ML estimates for known or invented materials

Task: estimate the ML-HSE06 result for Li4HfTiO6 in C2.
Answer: electronic dielectric constant 3.79

Task: estimate the ML-HSE06 result for Ge9Mo4O27 in P4/ncc.
Answer: electronic dielectric constant 4.06

Task: estimate the ML-HSE06 result for GeNb2O6 in Cc.
Answer: electronic dielectric constant 5.38

Task: estimate the ML-r2SCAN result for Ba3Te2O7 in C2/c.
Answer: electronic dielectric constant 3.93

Task: estimate the ML-r2SCAN result for MgCuAsO4 in Cmcm.
Answer: ε_elec from r2SCAN 3.90

Task: estimate the ML-r²SCAN and r²SCAN+rVV10 result for SnHfSeS5 in Pm.
Answer: electronic dielectric constant 7.98

Q: What does ML-HSE06, on the structure from r²SCAN give for IrGe7O16 in C2?
A: The electronic dielectric constant is 3.00.

Q: What does ML-HSE06 give for BaAlInAg2O10 in P1?
A: The electronic dielectric constant is 4.49.

Task: estimate the ML-r2SCAN result for Ga4HgO7 in Pmn21.
Answer: electronic dielectric constant 3.66

Q: What does ML-r²SCAN+U and HSE06 give for NdPO3 in Pnma?
A: The electronic dielectric constant is 3.82.

Task: estimate the ML-r2SCAN result for LuHoS3 in Ia-3.
Answer: electronic dielectric constant 5.55

Q: What does ML-r²SCAN and r²SCAN+rVV10 give for InYBa3S6 in R-3c?
A: The electronic dielectric constant is 5.34.

Q: What does ML-r²SCAN+U and HSE06 give for K3UNb2O9 in P-3m1?
A: The electronic dielectric constant is 4.58.

Q: What does ML-HSE06, on the structure from r²SCAN give for Sr3(PO4)2 in R-3m?
A: The ion-clamped dielectric constant from the HSE06 hybrid functional is 2.88.

Q: What does ML-r²SCAN and r²SCAN+rVV10 give for C25H30Cl2FeN6O8 in P1?
A: The electronic dielectric constant is 2.85.

Q: What does ML-r2SCAN give for OsTeS in P213?
A: The ε_elec from r2SCAN is 15.9.